Estimates for ideal, clean interfaces

compound  theory  remark  result
Pm-3m YbHg(111) on P63/mmc Os(10-11)  ML-predicted r2SCAN+rVV10  -  work of separation per unit area 3 J/m^2
Fm-3m HoS(100) on Fd-3m PrMg2(100)  ML-predicted r2SCAN+rVV10  -  work of separation per unit area 1.3 J/m^2
Fm-3m Pt(100) on Fd-3m LiGa(111)  ML-predicted r2SCAN+rVV10  -  work of separation per unit area 3.7 J/m^2
Pm-3m Cu3Au(100) on I4/mmm Gd2BiO2(103)  ML-predicted r2SCAN+rVV10  -  work of separation per unit area 1.7 J/m^2
Cmcm NiB(110) on Pnma Ru4Si3(001)  ML-predicted r2SCAN+rVV10  -  work of separation per unit area 4.2 J/m^2
film of body-centered tetragonal indium (110) on silica (001) [P4_32_12]  ML-predicted r2SCAN+rVV10  this method failed a lab check: work of separation  work of separation per unit area 1.7 J/m^2
film of half-Heusler ZrCoBi (110) on rhombohedral RbNdS2 (10-14)  ML-predicted r2SCAN+rVV10  -  work of separation per unit area 0.9 J/m^2
film of monoclinic Ir4Si5 (001) on fcc cobalt (100)  ML-predicted r2SCAN+rVV10  -  work of separation per unit area 4.1 J/m^2
film of orthorhombic platinum silicide (011) on hexagonal CaIn2P2 (0001)  ML-predicted r2SCAN+rVV10  this method failed a lab check: work of separation  work of separation per unit area 2 J/m^2
calcium (001) in contact with antifluorite-type sodium oxide (111)  ML-predicted r2SCAN+rVV10  this method failed a lab check: a work of adhesion's change between two substrates  interface separation energy 0.4 J/m^2
film of C15 MgCu2 (110) on monoclinic Ba3As14 (010)  ML-predicted r2SCAN+rVV10  this method failed a lab check: work of separation  work of separation per unit area 1.6 J/m^2
film of L12 NbIr3 (110) on orthorhombic dinickel germanide (100)  ML-predicted r2SCAN+rVV10  -  work of separation per unit area 4.6 J/m^2